Predictions of a model fitted to DFT for materials that may not exist (not first-principles results):

We ran ML-r2SCAN+rVV10 on amorphous Si86Ti14 oxide (remark: a learned potential made the glass) and found that its Young modulus is 63 GPa.
When rhombohedral Sr₂PBr (space group R3̄m) is calculated with ML-r2SCAN+rVV10, the directionally averaged lattice thermal conductivity κl at 300 K for a monoisotopic composition (Peierls–Boltzmann equation, r2SCAN) is 2.5 W m-1 K-1.
When amorphous Hf₀.₄₆Si₀.₃₅B₀.₁₉Ox is calculated with ML-r2SCAN+rVV10 (remark: a learned potential made the glass), the formation energy per atom is -3.2 eV per atom.
When tetragonal Ac₃Tl₄As₃S₆ (space group I4/mmm) is calculated with ML-r2SCAN+rVV10 (remark: without LO-TO splitting), the highest Γ-point phonon frequency is 307 cm⁻¹.
When amorphous Si₀.₅₂La₀.₄₈Ox is calculated with ML-hybrid DFT (HSE06) (remark: a learned potential made the glass), the estimated band gap (tail states included) is 5.7 eV.
When Rb2CaPbF8 (space group P-1) is calculated with ML-DFT (r2SCAN), the average electron effective mass is 1.3 mₑ.
We ran ML-DFT (r2SCAN) on copper dissolved at low concentration in hexagonal Zr (space group P6₃/mmc) and found that its ΔH_sol (elemental solute reference) is 0.6 eV.
When the NbNi₃/4H-SiC (0001) interface is calculated with ML-DFT (r2SCAN), the interface energy is 1.5 J/m2.
When C2H4AgN3S2 (space group P21/c) is calculated with ML-hybrid DFT (HSE06), the estimated energy gap is 3.9 eV.
We ran ML-r2SCAN with HSE06 band edges on the VP/AlGaN₂ (0001) interface (remark: this method failed a lab check) and found that its Ec − EF at the interface is 1.9 eV.
When orthorhombic ordered Ba₀.₅Ca₀.₅Nb₂ (space group Imma) is calculated with ML-DFT (r2SCAN), the electron-phonon resistivity at 300 K is 71 micro-ohm cm.
We ran ML-HSE06 + SOC on the In₀.₉₃₇₅Al₀.₀₆₂₅As₀.₈₇₅Sb₀.₁₂₅/In₀.₀₆₂₅Al₀.₁₈₇₅Ga₀.₇₅Sb interface, (001) orientation, at the in-plane lattice constant of In₀.₁₂₅Al₀.₈₇₅Sb (remark: this method failed a lab check) and found that its ΔEv (In₀.₉₃₇₅Al₀.₀₆₂₅As₀.₈₇₅Sb₀.₁₂₅ relative to In₀.₀₆₂₅Al₀.₁₈₇₅Ga₀.₇₅Sb) is -0.4 eV.
We ran ML-DFT (r2SCAN) on trigonal Na₂Sn(NH₂)₆ (space group P3̄m1) and found that its static k value is 6.0.
When monoclinic Ba₃Ti₂MoO₉ (space group C2/m) is calculated with ML-HSE06, on the structure from r2SCAN+U, the high-frequency dielectric constant is 5.9.
We ran an ML model of the study of a defect (r2SCAN+rVV10, against HSE06's band edges, with one trapped carrier's self-interaction removed) on the point defect Sb_Te in monoclinic Mg₂CdBe₂Te₅ (space group Cc) (remark: further charges may be stable) and found that its mid-gap defect formation energy in the most favourable chemical-potential limit is 0.6 eV.
When WN on Si(111), with segregated Ge is calculated with ML-r2SCAN with HSE06 band edges (remark: this method failed a lab check), the Ec − EF at the interface is 0.3 eV.
We ran ML-r2SCAN+rVV10 on monoclinic GeSb₃Te₆ (space group P2₁/m) and found that its enthalpy of formation is -0.1 eV per atom.
When Heusler MgPd₂In is calculated with ML-DFT (r2SCAN), the estimated energy gap is 0.0 eV.
When a film of rhombohedral Bi₂Te₂S (0001) on SiO₂ (100) (P4₃2₁2) is calculated with ML-r2SCAN+rVV10 (remark: this method failed a lab check), the separation work is 0.8 J/m2.
We ran ML-DFT (r2SCAN) on the interchange of one Na atom and one Ta atom in monoclinic NaTa₃O₈ (space group P2₁/c) (charge: 0) and found that its total energy change on exchanging the positions of two nearby atoms is 3.1 eV.
When the a-SiO₂/ScMo interface is calculated with ML-DFT (r2SCAN) (remark: a learned potential made the glass; this method failed a lab check), the WF_eff is 3.3 eV.
We ran ML-r2SCAN with HSE06's shift on amorphous Ta51Zr35Nb14 oxide (remark: a learned potential made the glass; this method failed a lab check) and found that its estimated Eg (Tauc) is 4.5 eV.
When a (001)-oriented surface of orthorhombic DyWC₂ (space group Pnma) is calculated with ML-RPBE, the DFT-RPBE adsorption energy E_ads of N is -0.6 eV.
When amorphous Al–Si–N–H (31 at.% Al, 34 at.% Si, 8 at.% N and 27 at.% H, ρ = 1.614 g/cm³) is calculated with ML-DFT (r2SCAN) (remark: a learned potential made the glass), the static dielectric constant is 9.